Learned estimates of DFT results for materials that may not exist

Q: What does ML-r2SCAN+rVV10 with HSE06 band edges give for single-layer arsenene on a Ga(010) electrode (remark: this method failed a lab check)?
A: The φ$_{Bn}$ is 0.72 eV.

Q: What does ML-r2SCAN+rVV10 with HSE06 band edges give for monolayer α-In2Se3 (octahedral In down) on Td-MoTe2 (remark: this method failed a lab check)?
A: The φ$_{Bn}$ is -0.18 eV.

Task: estimate the ML-r2SCAN+rVV10 with HSE06 band edges result for monolayer PtS2 on Mg(10-10) (remark: this method failed a lab check).
Answer: φ$_{Bn}$ 1.13 eV

Q: What does ML-r2SCAN+rVV10 with HSE06 band edges give for single-layer GaS on a Ru(10$\bar{1}$0) electrode (remark: this method failed a lab check)?
A: The φ$_{Bn}$ is 0.90 eV.

Q: What does ML-r2SCAN+rVV10 with HSE06 band edges give for single-layer arsenene on an Au(110) electrode (remark: this method failed a lab check)?
A: The φ$_{Bn}$ is 0.65 eV.

Q: What does ML-r2SCAN+rVV10 with HSE06 band edges give for single-layer MoS$_{2}$ on a HfN(100) electrode (remark: this method failed a lab check)?
A: The φ$_{Bn}$ is 0.32 eV.

Q: What does ML-r2SCAN+rVV10 with HSE06 band edges give for single-layer ZrS$_{3}$ on a Tl(10$\bar{1}$0) electrode (remark: this method failed a lab check)?
A: The φ$_{Bn}$ is 0.05 eV.

Task: estimate the ML-r2SCAN+rVV10 with HSE06 band edges result for single-layer WSi$_{2}$N$_{4}$ on a Pb(100) electrode (remark: this method failed a lab check).
Answer: φ$_{Bn}$ 0.78 eV